| Crystal | Theory | Remark | Formation energy [eV/atom] |
|---|---|---|---|
| non-crystalline Fe84B7P9 (at.%) | ML-r²SCAN | a learned potential made the glass | 0.00 |
| non-crystalline Fe80B10Sc10 | ML-r²SCAN | a learned potential made the glass | 0.05 |